Estimates, from a fitted model

For each compound: ML-estimated bandgap [eV]; ML-estimated fusion temperature [K]
AgIn0.2Sc0.8Te2 = 0.69 1300
As1.5Sb0.5S3 = 2.05 660
H5 N1 O4 P1 Rb1 S1 = 5.02 580
Cu1.85Zn0.66Co0.44SnSe0.06S4.04 = 1.40 1200
I4 In1 K1 (P21/c, no. 14) = 2.87 590
Li2 O11 V4 = 2.02 1000
Rb0.25Cs0.75GdZnS3 (Cmcm, no. 63) = 3.66 1500
ZrSi2Se3S3 = 1.83 1100
Li2 Mg1 S8 Si3 = 3.95 1100
Ge1 Pt1 Se4 = 1.12 1100
Cl6 Gd1 Na1 Rb2 = 5.82 1000
Cl1 Co6 Ir1 O5 = 1.93 1600
GdCrO2.88Se0.12 = 2.81 2400
CuHg2Al0.99Lu0.01Se4 = 0.85 1200
Se3 Tb1 Tm1 = 1.52 1800
Mg0.85Mn0.15CO3 = 4.94 1200
Li1 Nb1 S3 = 1.14 1100
PPdC3Cl2O9 = 2.48 580
Br3 K1 Na2 O9 = 5.63 620
K3I0.7Cl0.3O = 2.62 930
Cl1 Ru1 Se1 = 1.02 1100
Al5 Ho3 O12 = 6.52 2300
Ge0.73Sn0.27O2 = 4.20 1600
Ge0.93Sn0.07 = 0.54 900
Er1 Rb1 Te3 Zn1 = 1.76 1400
K3.2Cs0.8Hf3Se14 = 1.94 1000
Na0.75Cu1.3Mn0.98Sn0.99Se4 = 1.36 1000
Ga5 Ge1 O12 Pb4 = 3.44 1300
Ag7 Fe1 Ge3 O11 = 1.99 1100
K1.9Rb0.1Al3CuSe6 = 2.58 1100
Ag3 Ho2 Na1 Se5 = 1.76 1300
CsPb0.81Sn0.19I3 = 1.52 790